{"compound": "CsRbNa2Li12Si4O16", "space_group": "#87", "method": "ML-DFT (r2SCAN)", "r2SCAN-calculated ε_inf": 2.63}
{"compound": "La3TlS6 (lanthanum thallium sulfide)", "space_group": "#36", "method": "ML-hybrid DFT (HSE06)", "electronic dielectric constant": 5.93}
{"compound": "LiAmSiO4", "space_group": "#62", "method": "ML-DFT (r2SCAN)", "electronic dielectric constant": 3.65}
{"compound": "BaB2C2", "space_group": "#140", "method": "ML-hybrid DFT (HSE06)", "electronic dielectric constant": 10.8}